Throughout this document, values are a machine-learned model's estimates of what the named functional would produce, not calculations or measurements. Some random noise has been added.

The surrogate r2SCAN meta-GGA segregation energy per dopant atom for one zinc atom in place of a host Si atom at the plane of contact between Mg and Si(111) (remark: an idealized interface) is about -1.9 eV.
Using surrogate r2SCAN meta-GGA, we find that the interface segregation energy for tin on the Ge sublattice at the plane of contact between NiSi and Ge(111) (remark: an idealized interface) is -0.7 eV.
The predicted minimum segregation energy (interface minus semiconductor interior, at the most favourable site) for substitutional tin on the Si site at the Si(110) face beneath a layer of Ir (remark: an idealized interface), using surrogate r2SCAN meta-GGA, is about -0.5 eV.
As for one aluminum atom in place of a host Si atom where amorphous Tm0.7Al0.3O0.91N0.39 meets SiGe3(001) (remark: an idealized interface; a learned potential made the glass), the dopant segregation energy (positive if the dopant prefers the semiconductor interior to every interface site) with surrogate r2SCAN meta-GGA comes out at about 0.1 eV.
For the interface segregation energy (lowest-energy interface site minus semiconductor bulk site) of the sodium interstitial at the buried interface of Ti-covered Si(100) (remark: an idealized interface), surrogate r2SCAN meta-GGA yields -2.4 eV.
The short answer is that the surrogate r2SCAN meta-GGA segregation energy (minimum dopant energy over interface sites minus its energy within the semiconductor) for the B_i defect located at the Si(100)/amorphous Al2Mg2O5 boundary (remark: an idealized interface; a learned potential made the glass) is -1.92 eV.
The segregation energy (minimum dopant energy over interface sites minus its energy within the semiconductor) that surrogate r2SCAN meta-GGA assigns to interstitial fluorine at the Ge(110) face beneath a layer of HfAl3 (remark: an idealized interface) is -1.22 eV.
Next is a single cobalt interstitial at the interface that Ge(111) forms with NbNi3 (remark: an idealized interface), where surrogate r2SCAN meta-GGA puts the interface segregation energy (referenced to the dopant inside the semiconductor, negative if the best interface site attracts it) at -1.5 eV.
For a system consisting of Mo (bcc) on Si(100) with a single scandium interstitial at the interface (remark: an idealized interface), the surrogate r2SCAN meta-GGA dopant segregation energy is -2.51 eV.
For PdGe (MnP type) on Si(111) with an interstitial chromium atom at the interface (remark: an idealized interface), the best-site segregation energy (interface minus semiconductor interior) expected from surrogate r2SCAN meta-GGA is -2.0 eV.
For reference, the surrogate r2SCAN meta-GGA energy of segregation (dopant at the optimal interface site minus dopant in the semiconductor) for the scandium interstitial at the junction of PdGe and Si(100) (remark: an idealized interface) is -2.2 eV.
Within surrogate r2SCAN meta-GGA, the segregation energy (minimum dopant energy over interface sites minus its energy within the semiconductor) for substitutional gallium on the Ge site at an interface site in the ScCu2Ga (relaxed from COD 1524876)/Ge(100) stack (remark: an idealized interface) comes to -0.30 eV.
Q: What is the surrogate r2SCAN meta-GGA segregation energy (energy change on moving the dopant from inside the semiconductor to its most stable interface site) for an interstitial chlorine atom where amorphous Al0.6Nd0.4O1.5 meets Si(100) (remark: an idealized interface; a learned potential made the glass)? A: -3.24 eV.
Evaluating the bulk-to-interface segregation energy for the boron interstitial at the interface of Si(100) with an overlayer of Lu5Si3 (remark: an idealized interface) with surrogate r2SCAN meta-GGA gives about -3.6 eV.
System: an interface between Ca5Ge3 and SiGe(110) containing the scandium interstitial (remark: an idealized interface); functional: surrogate r2SCAN meta-GGA; solute segregation energy (energy with the dopant at its preferred interface site less that with it in the semiconductor): about -1.72 eV.
Our surrogate r2SCAN meta-GGA estimate of the interfacial segregation energy for the As_Si substitutional defect at the Si(100) face beneath a layer of amorphous SixGe1−xO2 (x = 0.9) (remark: an idealized interface; a learned potential made the glass) is -0.16 eV.
According to surrogate r2SCAN meta-GGA, the dopant segregation energy (positive if the dopant prefers the semiconductor interior to every interface site) for the C_i defect at the Ge(110) face beneath a layer of RhSi (FeSi type) (remark: an idealized interface) equals -1.72 eV.
